{"compound": "orthorhombic PtGeSe(010) with a hexagonal GaN(10-10) overlayer", "method": "ML-r²SCAN+rVV10", "remark": "this method failed a lab check", "work of separation [J/m²]": 1.0}
{"compound": "rock-salt LiF(100) with an orthorhombic MgB7(010) overlayer", "method": "ML-r²SCAN+rVV10", "remark": "this method failed a lab check", "work of separation [J/m²]": 0.6}
{"compound": "paraelectric BaAl2O4(0001) with a monoclinic ZrS3(001) overlayer", "method": "ML-r²SCAN+rVV10", "remark": "this method failed a lab check", "work of separation [J/m²]": 0.4}
{"compound": "rhombohedral MgB9N(10-11) with a cubic CoSi2(110) overlayer", "method": "ML-r²SCAN+rVV10", "remark": "this method failed a lab check", "work of separation [J/m²]": 3.2}
{"compound": "GeC(100) (F-43m) with a trigonal HfS2(0001) overlayer, coincidence cell 2", "method": "ML-r²SCAN+rVV10", "remark": "this method failed a lab check", "work of separation [J/m²]": 1.1}
{"compound": "P31c Si3N4(10-10) on P-62m SrAs(10-10)", "method": "ML-r²SCAN+rVV10", "remark": "this method failed a lab check", "work of separation [J/m²]": 2.4}
{"compound": "monoclinic HgCdO2(11-1) with a marcasite-type NiSb2(010) overlayer", "method": "ML-r²SCAN+rVV10", "remark": "this method failed a lab check", "work of separation [J/m²]": 0.8}
{"compound": "monoclinic LuNbO4(010) with a monoclinic As2Te3(100) overlayer", "method": "ML-r²SCAN+rVV10", "remark": "this method failed a lab check", "work of separation [J/m²]": 0.3}
{"compound": "Pnma Cr3C2(001) on P6/mmm MgB2(0001)", "method": "ML-r²SCAN+rVV10", "remark": "this method failed a lab check", "work of separation [J/m²]": 5.8}
{"compound": "R-3m BaGeF6(10-10) on F-43m ZnTe(111)B, fit 2", "method": "ML-r²SCAN+rVV10", "remark": "this method failed a lab check", "work of separation [J/m²]": 0.3}
{"compound": "SiO2(100) (P41212) with an orthorhombic Cu3Sn(100) overlayer, coincidence cell 3", "method": "ML-r²SCAN+rVV10", "remark": "this method failed a lab check", "work of separation [J/m²]": 1.8}
{"compound": "cubic NaCl(100) with an orthorhombic SrHfO3(010) overlayer", "method": "ML-r²SCAN+rVV10", "remark": "this method failed a lab check", "work of separation [J/m²]": 1.3}
{"compound": "cubic KBr(110) with a tetragonal BiOI(001) overlayer", "method": "ML-r²SCAN+rVV10", "remark": "this method failed a lab check", "work of separation [J/m²]": 0.2}
{"compound": "tetragonal K2PtCl4(201) with a rhombohedral Ga2O3(10-11) overlayer", "method": "ML-r²SCAN+rVV10", "remark": "this method failed a lab check", "work of separation [J/m²]": 0.5}
{"compound": "Pm-3m CsBr(110) on Pm-3n Mo3Si(110)", "method": "ML-r²SCAN+rVV10", "remark": "this method failed a lab check", "work of separation [J/m²]": 0.9}
{"compound": "rhombohedral KErTe2(10-14) with a fcc Pd(110) overlayer", "method": "ML-r²SCAN+rVV10", "remark": "this method failed a lab check", "work of separation [J/m²]": 2.0}
{"compound": "bcc Li(110) with a trigonal Co2AlSi2(11-20) overlayer", "method": "ML-r²SCAN+rVV10", "remark": "this method failed a lab check", "work of separation [J/m²]": 2.1}
{"compound": "tetragonal BaS3(001) with a monoclinic TiS3(101) overlayer", "method": "ML-r²SCAN+rVV10", "remark": "this method failed a lab check", "work of separation [J/m²]": 0.3}
{"compound": "tetragonal AlInAs2(001) [zincblende (100)] with a B2 YAg(100) overlayer", "method": "ML-r²SCAN+rVV10", "remark": "this method failed a lab check", "work of separation [J/m²]": 2.4}
{"compound": "wurtz-stannite Cu2ZnSiS4(010) with a fcc Pb(111) overlayer", "method": "ML-r²SCAN+rVV10", "remark": "this method failed a lab check", "work of separation [J/m²]": 0.4}
{"compound": "cubic TiC(100) with a rhombohedral Ba3W2O9(11-23) overlayer", "method": "ML-r²SCAN+rVV10", "remark": "this method failed a lab check", "work of separation [J/m²]": 0.8}
{"compound": "R-3m Ti5Al2C3(0001) on R-3m NaYS2(10-14)", "method": "ML-r²SCAN+rVV10", "remark": "this method failed a lab check", "work of separation [J/m²]": 1.7}
{"compound": "orthorhombic PbZrO3(001) with a L10 NbIr(110) overlayer", "method": "ML-r²SCAN+rVV10", "remark": "this method failed a lab check", "work of separation [J/m²]": 2.4}
{"compound": "monoclinic BiVO4(11-1) with a TaN(10-10) (P-62m) overlayer", "method": "ML-r²SCAN+rVV10", "remark": "this method failed a lab check", "work of separation [J/m²]": 2.9}
{"compound": "cubic LaAlO3(110) with an orthorhombic MoP2(111) overlayer", "method": "ML-r²SCAN+rVV10", "remark": "this method failed a lab check", "work of separation [J/m²]": 1.2}
{"compound": "tetragonal Fe2B(101) with a cubic ScAs(100) overlayer", "method": "ML-r²SCAN+rVV10", "remark": "this method failed a lab check", "work of separation [J/m²]": 2.0}
{"compound": "orthorhombic SrCaSn(100) with a monoclinic TaSe3(10-1) overlayer", "method": "ML-r²SCAN+rVV10", "remark": "this method failed a lab check", "work of separation [J/m²]": 1.1}
{"compound": "Cmcm Fe3Al2Si4(001) on P-6m2 MoP(10-11), fit 3", "method": "ML-r²SCAN+rVV10", "remark": "this method failed a lab check", "work of separation [J/m²]": 3.8}
{"compound": "hexagonal GdInO3(11-20) with a cubic YZn(110) overlayer", "method": "ML-r²SCAN+rVV10", "remark": "this method failed a lab check", "work of separation [J/m²]": 2.5}
{"compound": "P42/mnm MoO2(100) on I-42m Cu2CdSnTe4(001)", "method": "ML-r²SCAN+rVV10", "remark": "this method failed a lab check", "work of separation [J/m²]": 0.3}
{"compound": "cubic SnTe(110) with an orthorhombic SrRuO3(100) overlayer", "method": "ML-r²SCAN+rVV10", "remark": "this method failed a lab check", "work of separation [J/m²]": 1.1}
{"compound": "cubic RuAl(100) with a tetragonal FeNi(001) overlayer, coincidence cell 3", "method": "ML-r²SCAN+rVV10", "remark": "this method failed a lab check", "work of separation [J/m²]": 5.7}